Machine-learning estimates, not calculations

Q: What does ML-predicted r2SCAN give for W on Al moving with a neighbouring V_Al in the 0 charge state in α-Al2O3?
A: The migration enthalpy is 2.9 eV.